At the ML-r²SCAN+rVV10 level, Pb3MgSe4 [Cmmm] shows a K0 of 57 GPa.
According to ML-r²SCAN, quasi-harmonic to first order, Ba3Nb [I4/mmm] has an average linear CTE at 300 K (r2SCAN) of 18.0 ppm/°C.
According to ML-r²SCAN, Sc2Ag3YS6 [C2/m] has a K0 of 66 GPa.
According to ML-r²SCAN+U+rVV10, Po6H18N2O10Te2V2 [P-1] has an E_form of -0.87 eV per atom.
According to ML-r²SCAN, Zr3HfN3 [Pm-3m] has a shear modulus of 121 GPa.
According to ML-r²SCAN+rVV10, F-43m CuI(110) on I-42d AgGaSe2(101) (remark: this method failed a lab check) has a work of separation per unit area of 0.36 J/m2.
At the ML-r²SCAN level, ScReSi2Ag3 [Pmn21] shows a K0 of 128 GPa.
According to ML-r²SCAN with hybrid band edges, amorphous Sm0.7Y0.3O1.5 on GaN (remark: a learned potential made the glass; this method failed a lab check; 4f levels left out) has a conduction band lineup (Sm0.7Y0.3O1.5 measured from GaN) of 1.25 eV.
According to ML-r²SCAN+rVV10 with HSE06 band edges, the rock salt-structured LiCl(110)–Ni(111) interface has an electron Schottky barrier of 3.70 eV.
According to ML-r²SCAN, the (20-1) surface plane of ordered Ba0.5Sr0.5Mg3Sn2 [C2/m] has a γ_surf of 0.57 J/m2.
According to ML-r²SCAN with hybrid band edges, amorphous Ti0.6Ca0.4O1.6 on 3C-SiC (remark: a learned potential made the glass; this method failed a lab check) has a conduction band lineup (Ti0.6Ca0.4O1.6 measured from 3C-SiC) of 1.71 eV.
According to ML-r²SCAN, PdNa2F6 [P321] has an optical permittivity ε_opt of 2.33.
At the ML-r²SCAN level, Sn and Pd on each other's sites in Mg7In3Sn5Pd3Pt2 [P3m1] (charge: 0) shows a formation energy of a close antisite pair of 1.20 eV.
At the ML-r²SCAN level, Ir2ScCu3O6 [P6_3/mcm] shows a hole effective mass mp* of 2.83 m_0.
According to an ML model of a dielectric-dependent hybrid + SOC, the interface of CaSnO3 with NaTaO3 on AgNbO3(001) (remark: this method failed a lab check) has a conduction band lineup (NaTaO3 measured from CaSnO3) of -0.30 eV.
According to ML-r²SCAN, AlTiSi [Pnma] (remark: without LO-TO splitting) has a highest optical phonon frequency at Γ of 436 cm⁻¹.
At the ML-r²SCAN+rVV10 level, the fluorite-structured PbF2(110)–Ga(010) interface (remark: this method failed a lab check) shows an interface separation energy of 0.49 J/m2.
At the ML-r²SCAN, averaged at 300 K level, Sr16Hf6IrNbO32 [P-1] shows an avg. mh* of 10.7 m_0.
According to ML-DD-r²SCANH, Be2B2S5 [Pna2_1] has an estimated band-gap energy of 4.32 eV.
According to ML-r²SCAN, Mg5TiZn2Ag4 [Pmmm] has a K0 of 71 GPa.
At the ML-r²SCAN level, amorphous Zr64Ta24Ti12 oxide (remark: a learned potential made the glass) shows a static relative permittivity εr of 23.1.
At the ML-r²SCAN with HSE06 band edges level, a H interstitial in ScCuO2 [R-3m] (remark: further charges may be stable) shows a (0/-) level relative to the valence band maximum of 2.08 eV.
According to ML-r²SCAN, a Ga3Y gate on a-ZrO2 (remark: a learned potential made the glass; this method failed a lab check) has an effective workfunction Φ_eff of 3.69 eV.
At the ML-r²SCAN+rVV10 level, Ti7UMgBa7Rb8Se32 [P-4m2] shows an E_form of -1.62 eV per atom.
According to ML-r²SCAN+rVV10, yttrium-tellurium-selenium glass (15 at.% Y, 28 at.% Te and 57 at.% Se) (remark: a learned potential made the glass) has an E-modulus of 22.8 GPa.
According to ML-r²SCAN, Ir16In3V4Al8Hf [P-3m1] has an estimated band-gap energy of 0.00 eV.
At the ML-r²SCAN level, the (103) surface of ZnCu3 [P4/mmm] shows a γ_surf of 1.52 J/m2.
According to ML-GGA-PBEsol, AlBa5I4 [I4/m] has a K0 of 20.1 GPa.
At the ML model of a learned potential level, Al27.3Si11.1O58.5N3.1 glass shows a density (d) of 2.74 g/cm3.
According to ML-r²SCAN+rVV10 with HSE06 band edges, the CaB2O4(001)/VFeSb(110) heterojunction has a valence band lineup (CaB2O4 measured from VFeSb) of -3.83 eV.
According to ML-r²SCAN, Al4Pt3CoLa2 [P-4m2] has a K0 of 116 GPa.
At the ML-r²SCAN level, the (101) surface of MgBeS2 [I-42d] (from the bulk band edges) shows an ionization energy of 6.67 eV.